Machine-learning estimates, not calculations

HfZrO4 (Pc), first-neighbour pair formed by Ag substituting for Hf and C occupying one O site, an ordered alloy; ML-estimated HSE06 (remark: shallow levels aren't counted); -1/-3 level, VBM-referenced: 3.76 eV